Values estimated by a neural network for known or invented materials

[an ML model of a dielectric-dependent hybrid + SOC] CaHfO3/Ba0.5Pb0.5Zr0.5Ge0.5O3 heterojunction (substrate: KTaO3(001)) (remark: this method failed a lab check): hole barrier from the first layer into the second = -0.90 eV